{"formula": "Si1−xGex (x = 0.375)/Si0.6875Ge0.1875Sn0.125 heterostructure grown on Si0.5Ge0.5(001)", "xc": "ML-HSE06 + spin-orbit coupling", "remark": "this method failed a lab check", "CBO (second layer relative to the first layer) [eV]": 0.02}
{"formula": "Si0.6875Ge0.28125Sn0.03125/Ge heterostructure grown on Si0.5Ge0.5(001)", "xc": "ML-HSE06 + spin-orbit coupling", "remark": "this method failed a lab check", "CBO (second layer relative to the first layer) [eV]": 0.37}
{"formula": "In0.625Ga0.375As0.5P0.5/GaAs1−xSbx (x = 0.375) heterostructure grown on InAs0.25P0.75(110)", "xc": "ML-HSE06 + spin-orbit coupling", "remark": "this method failed a lab check", "CBO (second layer relative to the first layer) [eV]": 0.15}
{"formula": "AlP1−xSbx (x = 0.3125)/Al0.25Ga0.75As0.625P0.375 heterostructure grown on InP(001)", "xc": "ML-HSE06 + spin-orbit coupling", "remark": "this method failed a lab check", "CBO (second layer relative to the first layer) [eV]": 0.15}
{"formula": "In0.25Al0.75As0.6875Sb0.3125/Si1−xSnx (x = 0.125) heterostructure grown on GaAs(110)", "xc": "ML-HSE06 + spin-orbit coupling", "remark": "this method failed a lab check", "CBO (second layer relative to the first layer) [eV]": -0.18}
{"formula": "GaAs/InxGa1−xAs (x = 0.0625) heterostructure grown on In0.5625Ga0.4375As0.3125P0.6875(001)", "xc": "ML-HSE06 + spin-orbit coupling", "remark": "this method failed a lab check", "CBO (second layer relative to the first layer) [eV]": -0.08}
{"formula": "In0.5625Al0.4375As0.5Sb0.5/In0.0625Al0.9375As0.5625Sb0.4375 heterostructure grown on GaSb(001)", "xc": "ML-HSE06 + spin-orbit coupling", "remark": "this method failed a lab check", "CBO (second layer relative to the first layer) [eV]": 0.25}
{"formula": "In0.875Al0.125P0.625Sb0.375/GaSb on GaSb(001)", "xc": "ML-HSE06 + spin-orbit coupling", "remark": "this method failed a lab check", "CBO (second layer relative to the first layer) [eV]": 0.32}
{"formula": "In0.8125Al0.125Ga0.0625As/AlAs0.4375Sb0.5625 on InP(001)", "xc": "ML-HSE06 + spin-orbit coupling", "remark": "this method failed a lab check", "CBO (second layer relative to the first layer) [eV]": 0.91}
{"formula": "Al0.5625Ga0.4375P0.6875Sb0.3125/AlAs heterostructure grown on Ge0.9Sn0.1(001)", "xc": "ML-HSE06 + spin-orbit coupling", "remark": "this method failed a lab check", "CBO (second layer relative to the first layer) [eV]": -0.03}
{"formula": "In0.6875Al0.125Ga0.1875As/AlxGa1−xAs (x = 0.875) heterostructure grown on InP(110)", "xc": "ML-HSE06 + spin-orbit coupling", "remark": "this method failed a lab check", "CBO (second layer relative to the first layer) [eV]": 0.66}
{"formula": "In0.5Ga0.5As0.4375Sb0.5625/InAs1−xPx (x = 0.6875) heterostructure grown on InP0.625Sb0.375(001)", "xc": "ML-HSE06 + spin-orbit coupling", "remark": "this method failed a lab check", "CBO (second layer relative to the first layer) [eV]": -0.08}
{"formula": "In0.5Ga0.5As0.9375Sb0.0625/AlxGa1−xAs (x = 0.5) heterostructure grown on GaAs(001)", "xc": "ML-HSE06 + spin-orbit coupling", "remark": "this method failed a lab check", "CBO (second layer relative to the first layer) [eV]": 0.76}
{"formula": "Si1−xGex (x = 0.90625)/Si1−xGex (x = 0.25) heterostructure grown on Si(110)", "xc": "ML-HSE06 + spin-orbit coupling", "remark": "this method failed a lab check", "CBO (second layer relative to the first layer) [eV]": -0.09}
{"formula": "GaAs0.6875Sb0.3125/AlAs on GaAs0.375Sb0.625(001)", "xc": "ML-HSE06 + spin-orbit coupling", "remark": "this method failed a lab check", "CBO (second layer relative to the first layer) [eV]": 0.32}
{"formula": "InP/In0.375Ga0.625As on AlAs0.0625Sb0.9375(001)", "xc": "ML-HSE06 + spin-orbit coupling", "remark": "this method failed a lab check", "CBO (second layer relative to the first layer) [eV]": -0.39}
{"formula": "InxGa1−xAs (x = 0.5)/Hg0.375Mg0.625S0.4375Se0.5625 heterostructure grown on InP(001)", "xc": "ML-HSE06 + spin-orbit coupling", "remark": "this method failed a lab check", "CBO (second layer relative to the first layer) [eV]": 0.17}
{"formula": "In0.3125Ga0.6875As0.75Sb0.25/InxAl1−xAs (x = 0.6875) heterostructure grown on InAs0.625P0.375(001)", "xc": "ML-HSE06 + spin-orbit coupling", "remark": "this method failed a lab check", "CBO (second layer relative to the first layer) [eV]": 0.18}
{"formula": "InxAl1−xAs (x = 0.75)/In0.5Al0.5As0.9375Sb0.0625 heterostructure grown on InAs(001)", "xc": "ML-HSE06 + spin-orbit coupling", "remark": "this method failed a lab check", "CBO (second layer relative to the first layer) [eV]": 0.28}
{"formula": "GaN/In0.125Al0.875N on In0.1875Ga0.8125N(0001)", "xc": "ML-HSE06 + spin-orbit coupling", "remark": "this method failed a lab check", "CBO (second layer relative to the first layer) [eV]": 0.67}
{"formula": "In0.1875Al0.8125As0.3125Sb0.6875/ZnSe1−xTex (x = 0.3125) heterostructure grown on ZnTe(001)", "xc": "ML-HSE06 + spin-orbit coupling", "remark": "this method failed a lab check", "CBO (second layer relative to the first layer) [eV]": -0.54}
{"formula": "HgxCd1−xTe (x = 0.6875)/CdSe1−xTex (x = 0.625) heterostructure grown on CdTe(001)", "xc": "ML-HSE06 + spin-orbit coupling", "remark": "this method failed a lab check", "CBO (second layer relative to the first layer) [eV]": 0.54}
{"formula": "In0.375Ga0.625P/Ge on Ge(001)", "xc": "ML-HSE06 + spin-orbit coupling", "remark": "this method failed a lab check", "CBO (second layer relative to the first layer) [eV]": -0.21}
{"formula": "In0.4375Al0.0625Ga0.5As0.5P0.5/Al0.6875Ga0.3125As0.8125Sb0.1875 on In0.5Ga0.5P(110)", "xc": "ML-HSE06 + spin-orbit coupling", "remark": "this method failed a lab check", "CBO (second layer relative to the first layer) [eV]": 0.13}